Compound, Symmetry, Functional, Bulk modulus B [GPa]
Ba1 Mg5, "P6/mmm, no. 191", ML-DFT (r2SCAN), 27
Am2 Mg1 O6 Ru1, "C2/m, no. 12", ML-DFT (r2SCAN), 164